Estimates, from a fitted model

Columns: ML-estimated lattice constant a [nm]; ML-estimated thermal conductivity [W/(m K)]; ML-estimated highest phonon frequency ω_max [cm⁻¹]
AlTa4S8 (F-43m): 0.96, 2.81, 486
NaInS0.9Se1.1 (R-3m): 0.389, 1.54, 259
Ir3Se4 (R-3m): 0.552, 6.9, 252
Li3Pd0.1312Ru0.0437N (Pm-3m): 0.515, 7.0, 716
SeH4N2 (I41/acd): 0.99, 1.79, 3003
Au2Ni (P6/mmm): 0.351, 100, 204
Si0.48Ga0.52 (Fd-3m): 0.81, 12.1, 366
Ru4TlO8 (I4/m): 0.89, 3.73, 736
PrMnZr0.1Si0.9 (P4/nmm): 0.426, 2.79, 336
Fe4GaLa (P6/mmm): 0.565, 8.4, 290
Cr2Ni3Te2 (R-3m): 0.64, 3.31, 288
Mn2CuSb3 (P-4m2): 0.442, 10.6, 204
Co0.42Zn0.58Fe2O4 (Fd-3m): 0.88, 6.1, 676
MgCu (Pm-3m): 0.319, 192, 252
GaFe2Nb (Fm-3m): 0.595, 15.1, 289
AgIO7H6 (P63mc): 0.71, 0.96, 2789
K2As3Fe3 (P-6m2): 0.390, 4.31, 303
BaFe2As1.9P0.1 (I4/mmm): 0.396, 2.38, 293
Fe3Si0.64P0.36 (Fm-3m): 0.70, 10.7, 414
Hf2B3Cu (Fd-3m): 0.482, 28.3, 713
YbLiTe2 (Fd-3m): 0.576, 1.30, 202
Zr0.03Pt0.97 (Fm-3m): 0.529, 44.2, 203
LuPRuO (P4/nmm): 0.383, 11.2, 593
Na3AuSe2 (I4132): 0.92, 1.12, 251